This document contains no calculations or measurements, only machine-learned estimates of what each named method would give. Some random noise has been added.

As for an interface between Ir and Si(110) containing nickel at an interstitial site (remark: an idealized interface), the segregation energy (minimum dopant energy over interface sites minus its energy within the semiconductor) with ML-estimated r2SCAN comes out at -1.8 eV.
With exchange and correlation described by ML-estimated r2SCAN, the segregation energy for the Pt/Si(111) heterointerface hosting gallium substituting for Si (remark: an idealized interface) is about -1.0 eV.
For reference, the ML-estimated r2SCAN segregation energy (best interface site versus semiconductor bulk, negative values favour pile-up) for an interstitial titanium atom at the plane of contact between Ru2Si and Ge(110) (remark: an idealized interface) is -3.6 eV.
ML-estimated r2SCAN puts the solute segregation energy (energy with the dopant at its preferred interface site less that with it in the semiconductor) for the S_i defect at the a-Sc0.9Hf0.1O1.55/Si(100) interface (remark: an idealized interface; a learned potential made the glass) at -2.2 eV.
For the bulk-to-interface segregation energy of an interstitial sulfur atom at the plane of contact between Zn and Si(110) (remark: an idealized interface), ML-estimated r2SCAN yields about -3.93 eV.
Note that the ML-estimated r2SCAN interfacial dopant segregation energy for an interface between Eu (bcc) and Ge(100) containing silicon substituting for Ge (remark: an idealized interface) is about -0.3 eV.
With exchange and correlation described by ML-estimated r2SCAN, the bulk-to-interface transfer energy (dopant energy at the best interface site minus that in the semiconductor) for gallium occupying one Si site at the junction of a-La0.6Sc0.4O1.5 and SiGe(100) (remark: an idealized interface; a learned potential made the glass) is about 0.2 eV.
Our ML-estimated r2SCAN estimate of the dopant segregation energy (positive if the dopant prefers the semiconductor interior to every interface site) for a single copper interstitial at the boundary between Si(100) and a film of a-ScTaO4 (remark: an idealized interface; a learned potential made the glass) is -0.2 eV.
The table lists the ML-estimated r2SCAN best-site segregation energy (interface minus semiconductor interior) for boron substituting for Si sitting between the TiAl3 film and the Si(111) surface (remark: an idealized interface) as -0.4 eV.
Question: For nitrogen at an interstitial site placed at the Sr-on-SiGe(100) interface (remark: an idealized interface), what is the interfacial segregation energy (energy at the preferred interface site, taking the semiconductor interior as zero) in ML-estimated r2SCAN? Answer: -2.9 eV.
Based on ML-estimated r2SCAN, the energy of segregation (dopant at the optimal interface site minus dopant in the semiconductor) for substitutional zinc at the boundary between SiGe(100) and a film of HfSi (remark: an idealized interface) is estimated at -0.90 eV.
Density functional theory with ML-estimated r2SCAN puts the best-site segregation energy (interface minus semiconductor interior) for a single copper interstitial located at the Si(100)/Mg (hcp) boundary (remark: an idealized interface) at -1.5 eV.
For one boron atom in place of a host Si atom at the Sr/SiGe(100) interface (remark: an idealized interface), the dopant segregation energy at the ML-estimated r2SCAN level of theory is -0.2 eV.
The short answer is that the ML-estimated r2SCAN segregation energy for a single zirconium interstitial where Lu meets SiGe(110) (remark: an idealized interface) is -2.1 eV.
In ML-estimated r2SCAN, the segregation energy (dopant energy at the best interface site minus that inside the semiconductor) associated with one zinc atom in place of a host Ge atom in the interfacial region of TiPt3/Ge(100) (remark: an idealized interface) is -0.5 eV.
Going by ML-estimated r2SCAN, the best-site segregation energy for sulfur at a site normally held by Si sitting between the Ir2Si film and the Si(110) surface (remark: an idealized interface) should be -2.4 eV.
Estimated interfacial segregation energy (energy at the preferred interface site, taking the semiconductor interior as zero) for the tungsten interstitial at the boundary between Si(110) and a film of V3Si (remark: an idealized interface) (ML-estimated r2SCAN): -2.3 eV.
